Surrogate-model predictions

According to ML-HSE06, Se on O's site next to a vacancy of Al in sapphire (Al2O3) (remark: shallow levels aren't counted) has a ε(0/-1) above the valence band maximum of 2.52 eV.
At the ML-estimated HSE06 level, a nearest-neighbor pair of a nitrogen atom at an interstitial site and a bromine atom occupying an oxygen site in monoclinic HfO2 (P21/c) shows a complex binding energy with E_F at mid-gap of 0.51 eV.
According to ML-predicted HSE06, Mo occupying one Si site paired with one Al atom in place of a host Si atom at nearest-neighbour distance in 4H-SiC (P63mc) (remark: shallow levels aren't counted) has a depth of the +1/0 level below the CBM of 1.99 eV.